Estimates, from a fitted model

# ML-estimated bulk modulus [GPa]; ML-estimated shear modulus [GPa]
Sc0.0259Fe2.5641Al0.24O4 201 71
P6_3/mmc Mo0.2W0.8Se2 49.3 37.1
As8Cd6Ge3 63 25.2
TbFe6In6 97 48.2
Ba3MnPd18 125 45.6
ScSCl 28.9 19.9
P-3m1 Ti0.92Zr0.08S2 45.2 28.4
Gd2RhIn8 68 33.8